Machine-learning estimates, not calculations

## I23 Bi12GeO20(100) on R-3m SrCeN2(10-14)
estimated r²SCAN+rVV10 results
work of separation: 1.18 J/m²

## ThP(100)/GaSb(110)
estimated r²SCAN+rVV10 results
remark: this method failed a lab check: work of separation
work of separation: 1.06 J/m²

## CuAu(101)/Mg-ended MgB₂(0001)
estimated r²SCAN+rVV10 results
remark: this method has passed no lab check, and failed one on pairs that react
work of separation: 2.77 J/m²

## Pna21 CdP2(100) on P63mc AlN(11-20)
estimated r²SCAN+rVV10 results
work of separation: 1 J/m²